Machine-learning estimates, not calculations

| compound | theory | remark | result |
|---|---|---|---|
| Pnnm RuAs2(010) on P63mc BeO(10-10) | ML-r2SCAN+rVV10 | - | separation work 0.4 J m⁻² |
| fcc Co(100) covered by α-Ga(001) | ML-r2SCAN+rVV10 | - | separation work 3.42 J m⁻² |
| W(110) on a rock salt-structured VN(110) substrate | ML-r2SCAN+rVV10 | this method has passed no lab check, and failed one on pairs that react | ideal work of separation (W_sep) 4.5 J m⁻² |
| Fm-3m VH2(111) on Pnma TlAgTe(101) | ML-r2SCAN+rVV10 | this method failed a lab check: work of separation | separation work 0.61 J m⁻² |
| Fm-3m Ag(110) on P4/nmm AcOCl(001) | ML-r2SCAN+rVV10 | this method failed a lab check: work of separation | separation work 0.5 J m⁻² |
| tetragonal V3B2(110) covered by tetragonal HfH2(101) | ML-r2SCAN+rVV10 | - | separation work 3.72 J m⁻² |
| tetragonal Ba2SnO4(001) covered by orthorhombic CuTe(001) | ML-r2SCAN+rVV10 | this method failed a lab check: work of separation | separation work 0.36 J m⁻² |
| cubic LiBr(110) covered by hexagonal Mg(0001) | ML-r2SCAN+rVV10 | this method failed a lab check: work of separation | separation work 0.21 J m⁻² |
| R-3m Ti8C5(0001) on P-3m1 PtTe2(0001) | ML-r2SCAN+rVV10 | - | separation work 2.63 J m⁻² |
| trigonal CuScS2(11-20) covered by orthorhombic OsAs2(101) | ML-r2SCAN+rVV10 | - | separation work 1.53 J m⁻² |
| Rh(001) on an ilmenite-structured MgTiO3(0001) substrate | ML-r2SCAN+rVV10 | this method failed a lab check: a work of adhesion's change between two substrates | ideal work of separation (W_sep) 1.27 J m⁻² |
| orthorhombic ScGe(001) covered by tetragonal W5Si3(110) | ML-r2SCAN+rVV10 | - | separation work 3.02 J m⁻² |
| CsCl-type TbZn(100) covered by B2 TbMg(100) | ML-r2SCAN+rVV10 | - | separation work 2.37 J m⁻² |
| trigonal B2O3(01-11) covered by cubic TiRu(100) | ML-r2SCAN+rVV10 | this method failed a lab check: work of separation | separation work 1.45 J m⁻² |
| cubic BP(110) covered by monoclinic ZnAs2(010) | ML-r2SCAN+rVV10 | - | separation work 0.89 J m⁻² |
| rhombohedral GaF3(01-12) covered by tetragonal TiAl3(112) | ML-r2SCAN+rVV10 | this method failed a lab check: work of separation | separation work 1.02 J m⁻² |
| Fm-3m Ag(100) on P4/mcc NbTe4(110) | ML-r2SCAN+rVV10 | - | separation work 0.88 J m⁻² |
| Fd-3m LaRh2(111) on Fd-3m ZrW2(111) | ML-r2SCAN+rVV10 | - | separation work 4.87 J m⁻² |
| CoAl(110) on a zircon-structured YPO4(100) substrate | ML-r2SCAN+rVV10 | this method failed a lab check: a work of adhesion's change between two substrates | ideal work of separation (W_sep) 0.77 J m⁻² |
| cubic RbF(100) covered by cubic LaPd3(100) | ML-r2SCAN+rVV10 | this method failed a lab check: work of separation | separation work 0.46 J m⁻² |
| hexagonal Pd2Si(10-10) covered by C15 LuIr2(110) | ML-r2SCAN+rVV10 | - | separation work 3.85 J m⁻² |
| Im-3m V(100) on I41/amd Zr9S2(001) | ML-r2SCAN+rVV10 | - | separation work 3.74 J m⁻² |
| Bi(0001) on a rock salt-structured VC(110) substrate | ML-r2SCAN+rVV10 | this method has passed no lab check, and failed one on pairs that react | ideal work of separation (W_sep) 1.4 J m⁻² |
| tetragonal MoSi2(001) covered by monoclinic Ni3Sn4(100) | ML-r2SCAN+rVV10 | - | separation work 3.1 J m⁻² |
| rhombohedral ZnTiO3(0001) covered by cubic LuMg(111) | ML-r2SCAN+rVV10 | this method failed a lab check: work of separation | separation work 3.71 J m⁻² |
| Pm-3m LaPd3(100) on R-3m Ba2NF(0001) | ML-r2SCAN+rVV10 | this method failed a lab check: work of separation | separation work 1.07 J m⁻² |
| F-43m ScAuSn(100) on C2/m CuNbO3(110) | ML-r2SCAN+rVV10 | - | separation work 1.51 J m⁻² |
| A15 Cr3Si(100) covered by cubic YIr2(110) | ML-r2SCAN+rVV10 | - | separation work 4.54 J m⁻² |
| MAX-phase V2GaC(10-10) covered by cubic Pd16S7(110) | ML-r2SCAN+rVV10 | - | separation work 2.33 J m⁻² |
| C2/m CoGe(001) on Pnma MoO3(100) | ML-r2SCAN+rVV10 | this method failed a lab check: work of separation | separation work 1.37 J m⁻² |
| I4/mmm MoSi2(001) on P212121 BaSiO3(001) | ML-r2SCAN+rVV10 | this method failed a lab check: work of separation | separation work 0.9 J m⁻² |
| bcc Nb(111) covered by cubic NiAl(110) | ML-r2SCAN+rVV10 | - | separation work 3.57 J m⁻² |